Surrogate-model predictions

- cubic LuS (100) deposited on tetragonal Ba$_3$TiS$_5$ (001): ML-estimated r2SCAN+rVV10 (remark: this method failed a lab check: work of separation) work of interfacial separation 0.73 J m-2
- TiO$_2$ (101) [I4$_1$/amd] deposited on monoclinic Te$_2$O$_5$ (001): ML-estimated r2SCAN+rVV10 work of interfacial separation 0.79 J m-2
- Fm-3m Au(111) on P63/mmc Ti3Al(0001): ML-estimated r2SCAN+rVV10 work of interfacial separation 4.01 J m-2
- orthorhombic CoGe$_2$ (110) deposited on hexagonal Mg (0001): ML-estimated r2SCAN+rVV10 work of interfacial separation 2.05 J m-2